The following values are all machine-learning estimates of the named functional's results, rather than calculations or measurements. Some random noise has been added.

As for a single Li interstitial at the interface of SiGe(110) with an overlayer of TiPt8 (remark: an idealized interface), the best-site segregation energy with ML-estimated r2SCAN comes out at -0.6 eV.
The dopant segregation energy (best interface site relative to the semiconductor interior, negative if the interface is preferred) that ML-estimated r2SCAN assigns to an extra Cu atom between lattice sites in the interfacial region of TiC (rock salt)/Si(111) (remark: an idealized interface) is about -1.4 eV.
The interfacial dopant segregation energy for Gd (hcp) on SiGe(001) with Sb on a host lattice site at the interface (remark: an idealized interface), according to ML-estimated r2SCAN, is -2.7 eV.
In the ML-estimated r2SCAN description of Au at an interstitial site at an interface site in the ZrGe2/Ge(111) stack (remark: an idealized interface), the interfacial segregation energy (energy at the preferred interface site, taking the semiconductor interior as zero) is about -2.4 eV.
This section concerns the Sb_Si substitutional defect at an interface site in the Gd3Si5/Si(110) stack (remark: an idealized interface), whose interface segregation energy in ML-estimated r2SCAN is -1.23 eV.
For one Si atom in place of a host Ge atom at the junction of Zr2Rh and Ge(111) (remark: an idealized interface), ML-estimated r2SCAN gives the segregation energy as about -0.4 eV.
With exchange and correlation described by ML-estimated r2SCAN, the solute segregation energy (energy with the dopant at its preferred interface site less that with it in the semiconductor) for a single Mn interstitial placed at the NbB2-on-Si(110) interface (remark: an idealized interface) is -2.02 eV.
The ML-estimated r2SCAN functional places the best-site segregation energy (interface minus semiconductor interior) for the LaSi2 (ThSi2 type)/SiGe(110) interface with a single Ga atom replacing Si (remark: an idealized interface) at -0.67 eV.
Note on the PdIn/Ge(001) interface with one Co atom in an interstitial position (remark: an idealized interface): dopant segregation energy (positive if the dopant prefers the semiconductor interior to every interface site) with ML-estimated r2SCAN is about -1.5 eV.
In the ML-estimated r2SCAN description of the Zn_i defect at the interface of Si(110) with an overlayer of NiB (remark: an idealized interface), the segregation energy (best interface site versus semiconductor bulk, negative values favour pile-up) is -2.0 eV.
In the case of an extra Co atom between lattice sites at the interface of K on SiGe(110) (remark: an idealized interface), the segregation energy from ML-estimated r2SCAN is about -1.14 eV.
Density functional theory with ML-estimated r2SCAN puts the interfacial dopant segregation energy for an interface between MoN and Si(001) containing a single Mn interstitial (remark: an idealized interface) at -1.1 eV.
